Approximate values: calculated results with some random noise added.

For a system consisting of SnSe/BiBrTe bilayer, the approximate r2SCAN+rVV10 with HSE06 band edges conduction band lineup (SnSe measured from BiBrTe) is 1.16 eV.
Using approximate HSE06, we find that the segregation energy from bulk Al₀.₅Ga₀.₅As for Sn in place of Al or Ga at the interface of Al0.5Ga0.5As on GaAs(001) (1.56×10¹⁴ per cm²) is about 0.0 eV.
For a system consisting of a solid solution of thallium in cobalt at a temperature of 700 K, the approximate r2SCAN intergranular segregation free energy is about -1.1 eV.
The approximate HSE06 value of the (2+/+) charge transition level below the CBM for Al on Hf's site next to Si on Hf's site in HfO2 (Pca21) (remark: the host may rearrange around Al_Hf–Si_Hf(+1); the host may rearrange around Al_Hf–Si_Hf(+2)) is about 4.95 eV.
In this work, the (+/-) charge transition level below the CBM for Hf on Y's site next to interstitial O in cubic Y2O3 (Ia-3) at the approximate HSE06 level is 3.8 eV.
When the Ge–Al₀.₆₈₇₅Ga₀.₃₁₂₅As heterointerface, pseudomorphic on GaAs(110) is treated with approximate HSE06 with spin–orbit coupling, the valence band lineup (Ge measured from Al₀.₆₈₇₅Ga₀.₃₁₂₅As) is about 1.05 eV.
Our approximate HSE06 with spin–orbit coupling estimate of the conduction band lineup (AlAs₀.₅₆₂₅P₀.₄₃₇₅ measured from Al₀.₃₇₅Ga₀.₆₂₅As₀.₆₂₅P₀.₃₇₅) for Al0.375Ga0.625As0.625P0.375/AlAs0.5625P0.4375 on GaAs(001) is about -0.47 eV.
Next is the WSe₂(0001) [P6₃/mmc]/Sm₂O₂Te(101) [I4/mmm] interface (remark: 4f levels left out), where approximate r2SCAN+rVV10 with HSE06 band edges puts the valence band lineup (WSe₂ measured from Sm₂O₂Te) at -0.58 eV.
For the valence band lineup (InP measured from In₀.₅₆₂₅Ga₀.₄₃₇₅As₀.₈₇₅P₀.₁₂₅) for the InP–In₀.₅₆₂₅Ga₀.₄₃₇₅As₀.₈₇₅P₀.₁₂₅ heterointerface, pseudomorphic on InP(001), the approximate HSE06 with spin–orbit coupling value is -0.41 eV.
The approximate r2SCAN+rVV10 with HSE06 band edges valence band lineup (Y₃TaO₇ measured from WO₃) for the Y₃TaO₇(010) [C222₁]/WO₃(001) [P4/nmm] interface is 0.43 eV.
When the 3C-SiC(001)/Ti₂Cu₃ interface (remark: this method failed its lab check) is treated with approximate r2SCAN with HSE06 band edges, the hole Schottky barrier is about 2.69 eV.
Our approximate HSE06 estimate of the metastable (4+/3+) charge transition level below the CBM for Nb on Hf's site next to S on O's site in monoclinic HfO2 (P21/c) (remark: a level of Nb_Hf–S_O may be missing) is about 5.28 eV.
For Be_Ga–Be_Ga in GaN (gallium nitride) (remark: the host may rearrange around Be_Ga–Be_Ga(+1)), approximate HSE06 gives the metastable (+/0) charge transition level above the VBM as 0.79 eV.
